# Learned estimates of DFT results for known or invented materials (not simulated directly)

formula  method  remark  n-type Schottky barrier height [eV]
BaZnO2 (10-10) (P3121) covered by Al (111) (Fm-3m)  ML-r2SCAN+rVV10 with HSE06 band edges  this method failed a lab check  0.8